Machine-learning estimates, not calculations

crystal & method & remark & W_sep [J/m2] \\
\hline
Pd(100)/HoS(100) & estimated r2SCAN+rVV10 & - & 2.91 \\
FeCo(110)/InN(11-20) & estimated r2SCAN+rVV10 & this method failed a lab check: work of separation & 3.19 \\
P6/mmm ZrB2(10-11) on R-3m CuAlO2(11-20) & estimated r2SCAN+rVV10 & this method failed a lab check: work of separation & 1.51 \\
La(001) on BaO(001) (rock salt structure) & estimated r2SCAN+rVV10 & this method failed a lab check: a work of adhesion's change between two substrates & 0.99 \\
SrPd2(111)/Na2Se(111) & estimated r2SCAN+rVV10 & this method failed a lab check: work of separation & 0.79 \\
Pd2B(110)/bcc W(110) & estimated r2SCAN+rVV10 & - & 3.75 \\
P-421m BaSe3(001) on F-43m NbRuSb(110) & estimated r2SCAN+rVV10 & - & 2.13 \\
PtSe2(0001)/Tm(0001) & estimated r2SCAN+rVV10 & - & 2.94 \\
Nb3B4(101)/MgCN2(01-12) & estimated r2SCAN+rVV10 & this method failed a lab check: work of separation & 1.24 \\
Pm(0001)/CaP(10-10) & estimated r2SCAN+rVV10 & this method failed a lab check: work of separation & 1.83 \\
ZrTe(11-20)/AgScSe2(0001) & estimated r2SCAN+rVV10 & this method failed a lab check: work of separation & 1.37 \\
Cr(100)/Ge(111) & estimated r2SCAN+rVV10 & this method failed a lab check: work of separation & 2.4 \\
Pnma SrNbO3(010) on Pm-3m TbMg(100) & estimated r2SCAN+rVV10 & - & 2.53 \\
Nb5Se4(100)/GeAsSe(001) & estimated r2SCAN+rVV10 & this method failed a lab check: work of separation & 0.15 \\
Ti5Al2C3(0001)/tetragonal GeO2(101) & estimated r2SCAN+rVV10 & this method failed a lab check: work of separation & 5.59 \\
NdSF(001)/Cu2ZnSnSe4(001) & estimated r2SCAN+rVV10 & - & 0.87 \\